Estimated by a model fitted to DFT

We ran estimated HSE06 on an interstitial Li atom paired with Fe substituting for Si at nearest-neighbour distance in α-quartz SiO2 and found that its binding energy of the 0 complex is 1.31 eV.